Estimated by a model fitted to DFT

Ibam Ba2ZnAs2(110) on Pna21 ZnGeN2(100) by surrogate r2SCAN+rVV10 → work of separation 0.99 J/m²
LaRu$_{2}$(110) on a Bi$_{2}$Ir$_{2}$O$_{7}$(110) substrate by surrogate r2SCAN+rVV10 → work of separation 3.7 J/m²
CdP$_{2}$(100) on a ZnSnF$_{6}$(01-12) substrate by surrogate r2SCAN+rVV10 → work of separation 0.66 J/m²
LaRu$_{2}$(100) on a Li(100) substrate by surrogate r2SCAN+rVV10 → work of separation 1.94 J/m²
YZn(111) on a Mo(111) substrate by surrogate r2SCAN+rVV10 → work of separation 3.49 J/m²
BaMg$_{2}$Bi$_{2}$(0001) on a tetragonal BaTiO$_{3}$(100) substrate by surrogate r2SCAN+rVV10 → work of separation 1.35 J/m²
Li$_{3}$Sb(110) on a cubic ZnS(110) substrate by surrogate r2SCAN+rVV10 → work of separation 0.77 J/m²
PtGe(001) on a WTe$_{2}$(001) substrate by surrogate r2SCAN+rVV10 → work of separation 0.51 J/m²